At the ML-r2SCAN+rVV10 level, the δ-NbN (100)/cubic ZnS (100) interface, lattice match 2 (remark: this method failed a lab check) shows a work of separation of 1.06 J/m². At the ML-r2SCAN+rVV10 level, P63mc BeO(10-10) on P63/mmc Ti2GaC(0001) (remark: this method failed a lab check) shows a work of separation of 2.23 J/m². According to ML-r2SCAN+rVV10, the rhombohedral Al2O3 (0001)/trigonal CaMg2As2 (0001) interface (remark: this method failed a lab check) has a work of separation of 1.89 J/m². At the ML-r2SCAN+rVV10 level, the tetragonal V8N (100)/cubic KTaO3 (100) interface (remark: this method failed a lab check) shows a work of separation of 1.41 J/m². According to ML-r2SCAN+rVV10, the antifluorite Mg2Si (110)/C15 NdPt2 (110) interface (remark: this method failed a lab check) has a work of separation of 2.65 J/m². According to ML-r2SCAN+rVV10, the tetragonal Ti4O5 (101)/cubic InP (111)A interface, lattice match 3 (remark: this method failed a lab check) has a work of separation of 2.73 J/m². At the ML-r2SCAN+rVV10 level, the CsCl-type TmTl (110)/trigonal ZrTe2 (0001) interface (remark: this method failed a lab check) shows a work of separation of 1.01 J/m². According to ML-r2SCAN+rVV10, the orthorhombic LaFeO3 (110)/rhombohedral Al4C3 (0001) interface, lattice match 2 (remark: this method failed a lab check) has a work of separation of 1.15 J/m².